Surrogate-model predictions

zinc-blende SiGe, vanadium substitutional on Si next to a missing Si atom, alloy in an ordered configuration; estimated HSE06 (remark: shallow levels aren't counted); (-1/-2) level relative to the valence band maximum 0.81 eV